Surrogate-model predictions

compound  space group  system  theory  remark  result
2H-MoS2  -  F at an interstitial site next to a single P atom replacing S  ML-predicted HSE06  shallow levels aren't counted  -1/-2 ionization level above the VBM 0.43 eV
HfO2  Pca21  extra Li atom between lattice sites adjacent to a single F atom replacing O  ML-estimated HSE06  shallow levels aren't counted  -2/-3 ionization level above the VBM 5.97 eV